ML-r2SCAN+rVV10 predicts that the (110) surface of CaCdIn4Se4Te4 (F-43m) has an E_surf of 0.4 J m⁻².
ML-r2SCAN+rVV10 gives the Mg28Zn7CdTe24As8 (1-10) surface (P-1, triclinic) an E_surf of 0.5 J m⁻².
ML-r2SCAN predicts that the Tb2PtAg (001) surface (P4/mmm, tetragonal) has an E_surf of 1.1 J m⁻².
ML-r2SCAN predicts that the (0001) surface of Ni2SiO4 (P-3m1) has an E_surf of 1.3 J m⁻².